ML estimates for known or invented materials (not calculations).

trigonal AgPtS [No. 156], (01-12)-oriented surface by ML-RPBE => DFT-RPBE adsorption energy E_ads of C 3.18 eV